Predictions of a model fitted to DFT for materials that may not exist:

Formula, Functional, Remark, Result
PbTi0.75Zr0.25O3/K0.5Ag0.5Ta0.5Sb0.5O3 on Ba0.5Pb0.5TiO3(001), an ML model of a dielectric-dependent hybrid + SOC, this method failed a lab check, valence-band offset (PbZr0.25Ti0.75O3 minus K0.5Ag0.5Ta0.5Sb0.5O3) 1.11 eV
β-Al0.75In0.25GaO3/β-Al0.75Ga1.25O3 on β-In0.25Ga1.75O3(010), an ML model of a dielectric-dependent hybrid + SOC, this method failed a lab check, valence-band offset (β-Al0.75In0.25GaO3 minus β-Al0.75Ga1.25O3) -0.02 eV
KNb0.75Ta0.25O3/CaSnO3 on BaHf0.25Ti0.75O3(001), an ML model of a dielectric-dependent hybrid + SOC, this method failed a lab check, valence-band offset (KTa0.25Nb0.75O3 minus CaSnO3) 0.80 eV
PbTiO3/YScO3 on CaSnO3(001), an ML model of a dielectric-dependent hybrid + SOC, this method failed a lab check, valence-band offset (PbTiO3 minus YScO3) 1.14 eV
β-In0.25Ga1.75O3/β-Al1.5Ga0.5O3 on β-Al1.25Ga0.75O3(010), an ML model of a dielectric-dependent hybrid + SOC, this method failed a lab check, valence-band offset (β-In0.25Ga1.75O3 minus β-Al1.5Ga0.5O3) 0.17 eV
LaSc0.75Lu0.25O3/KTaO3 on KTaO3(001), an ML model of a dielectric-dependent hybrid + SOC, this method failed a lab check, valence-band offset (LaSc0.75Lu0.25O3 minus KTaO3) 0.34 eV
SrHf0.25Sn0.75O3/SrZrO3 on K0.5Ag0.5NbO3(001), an ML model of a dielectric-dependent hybrid + SOC, this method failed a lab check, valence-band offset (SrHf0.25Sn0.75O3 minus SrZrO3) -0.18 eV
β-In0.5Al1.5O3/β-AlGaO3 on β-Al0.5In0.5GaO3(010), an ML model of a dielectric-dependent hybrid + SOC, this method failed a lab check, valence-band offset (β-Al1.5In0.5O3 minus β-AlGaO3) -0.26 eV
NaSbO3/YScO3 on La0.5Bi0.5Al0.25Sc0.75O3(001), an ML model of a dielectric-dependent hybrid + SOC, this method failed a lab check, valence-band offset (NaSbO3 minus YScO3) -0.76 eV
β-AlIn0.5Ga0.5O3/β-Al1.5In0.5O3 on β-Al0.5Ga1.5O3(010), an ML model of a dielectric-dependent hybrid + SOC, this method failed a lab check, valence-band offset (β-AlIn0.5Ga0.5O3 minus β-Al1.5In0.5O3) 0.21 eV
BaTiO3/Sr0.5Ba0.5TiO3 on SrTiO3(001), an ML model of a dielectric-dependent hybrid + SOC, this method failed a lab check, valence-band offset (BaTiO3 minus Ba0.5Sr0.5TiO3) 0.06 eV
KTaO3/La0.5Y0.5Al0.25Sc0.75O3 on LaAl0.25Sc0.75O3(001), an ML model of a dielectric-dependent hybrid + SOC, this method failed a lab check, valence-band offset (KTaO3 minus La0.5Y0.5Al0.25Sc0.75O3) -0.03 eV
β-Sc2O3/β-Al1.5In0.5O3 on β-Al1.5Ga0.5O3(−201), an ML model of a dielectric-dependent hybrid + SOC, this method failed a lab check, valence-band offset (β-Sc2O3 minus β-Al1.5In0.5O3) 0.18 eV
KTaO3/NaSbO3 on AgTa0.25Sb0.75O3(001), an ML model of a dielectric-dependent hybrid + SOC, this method failed a lab check, valence-band offset (KTaO3 minus NaSbO3) 0.51 eV
β-Ga1.5In0.5O3/β-Ga0.75Al1.25O3 on β-Al0.25In0.25Ga1.5O3(010), an ML model of a dielectric-dependent hybrid + SOC, this method failed a lab check, valence-band offset (β-In0.5Ga1.5O3 minus β-Al1.25Ga0.75O3) 0.09 eV
K0.5Ag0.5NbO3/CaSnO3 on SrTiO3(001), an ML model of a dielectric-dependent hybrid + SOC, this method failed a lab check, valence-band offset (K0.5Ag0.5NbO3 minus CaSnO3) 1.27 eV
β-Ga1.25Al0.75O3/β-AlGaPt3 on β-Ga2O3(−201), an ML model of a dielectric-dependent hybrid + SOC, this method failed a lab check, valence-band offset (β-Al0.75Ga1.25O3 minus β-AlGaPt3) -0.49 eV
β-AlGaO3/β-Ga0.5Al1.5O3 on β-Ga2O3(−201), an ML model of a dielectric-dependent hybrid + SOC, this method failed a lab check, valence-band offset (β-AlGaO3 minus β-Al1.5Ga0.5O3) 0.18 eV
KNb0.75Ta0.25O3/BaSn0.5Hf0.5O3 on PbHfO3(001), an ML model of a dielectric-dependent hybrid + SOC, this method failed a lab check, valence-band offset (KTa0.25Nb0.75O3 minus BaHf0.5Sn0.5O3) 0.70 eV
β-Al0.75Ga1.25O3/β-AlIn0.5Ga0.5O3 on β-Al0.25Ga1.75O3(−201), an ML model of a dielectric-dependent hybrid + SOC, this method failed a lab check, valence-band offset (β-Al0.75Ga1.25O3 minus β-AlIn0.5Ga0.5O3) -0.37 eV
La0.5Bi0.5ScO3/PbSnO3 on NaTa0.75Nb0.25O3(001), an ML model of a dielectric-dependent hybrid + SOC, this method failed a lab check, valence-band offset (La0.5Bi0.5ScO3 minus PbSnO3) 0.36 eV
NaSb0.75Ta0.25O3/PbSn0.75Zr0.25O3 on Sr0.5Pb0.5Zr0.5Ge0.5O3(001), an ML model of a dielectric-dependent hybrid + SOC, this method failed a lab check, valence-band offset (NaTa0.25Sb0.75O3 minus PbZr0.25Sn0.75O3) -1.18 eV
β-Al1.25In0.25Ga0.5O3/β-Al0.25In0.5Ga1.25O3 on β-Al1.25Ga0.75O3(010), an ML model of a dielectric-dependent hybrid + SOC, this method failed a lab check, valence-band offset (β-Al1.25In0.25Ga0.5O3 minus β-Al0.25In0.5Ga1.25O3) -0.34 eV
KSbO3/PbTiO3 on Ba0.5Pb0.5TiO3(001), an ML model of a dielectric-dependent hybrid + SOC, this method failed a lab check, valence-band offset (KSbO3 minus PbTiO3) -1.49 eV
β-AlGaO3/β-AlGa0.5In0.5O3 on β-Al2O3(001), an ML model of a dielectric-dependent hybrid + SOC, this method failed a lab check, valence-band offset (β-AlGaO3 minus β-AlIn0.5Ga0.5O3) -0.32 eV
Sr0.5Pb0.5Zr0.75Ti0.25O3/KTa0.25Nb0.75O3 on PrScO3(001), an ML model of a dielectric-dependent hybrid + SOC, this method failed a lab check, valence-band offset (Sr0.5Pb0.5Zr0.75Ti0.25O3 minus KTa0.25Nb0.75O3) 0.81 eV
β-Al1.5In0.5O3/β-AlGaO3 on β-Al0.25Ga1.75O3(001), an ML model of a dielectric-dependent hybrid + SOC, this method failed a lab check, valence-band offset (β-Al1.5In0.5O3 minus β-AlGaO3) -0.11 eV
β-Al1.5In0.25Ga0.25O3/β-Al0.5In0.25Ga1.25O3 on β-Al0.5In0.5GaO3(010), an ML model of a dielectric-dependent hybrid + SOC, this method failed a lab check, valence-band offset (β-Al1.5In0.25Ga0.25O3 minus β-Al0.5In0.25Ga1.25O3) -0.30 eV
β-Ga0.5Al1.5O3/β-Ga0.75Al1.25O3 on β-Al0.25Ga1.75O3(010), an ML model of a dielectric-dependent hybrid + SOC, this method failed a lab check, valence-band offset (β-Al1.5Ga0.5O3 minus β-Al1.25Ga0.75O3) -0.07 eV
β-Ga1.75In0.25O3/β-In0.5Al1.5O3 on β-AlGaO3(001), an ML model of a dielectric-dependent hybrid + SOC, this method failed a lab check, valence-band offset (β-In0.25Ga1.75O3 minus β-Al1.5In0.5O3) 0.25 eV
LaAlO3/Ag0.5Na0.5SbO3 on Y0.5Bi0.5ScO3(001), an ML model of a dielectric-dependent hybrid + SOC, this method failed a lab check, valence-band offset (LaAlO3 minus Na0.5Ag0.5SbO3) -0.54 eV
β-AlGaO3/β-Al0.25In0.5Ga1.25O3 on β-Al1.25In0.5Ga0.25O3(−201), an ML model of a dielectric-dependent hybrid + SOC, this method failed a lab check, valence-band offset (β-AlGaO3 minus β-Al0.25In0.5Ga1.25O3) -0.49 eV